ML-r2SCAN+U shifted to the HSE06 gap predicts that Mg2SrAl2O6 in Pmmn has an ideal solar conversion efficiency of a 0.5 micron thick PV cell without phonon-assisted absorption of 0.0 %.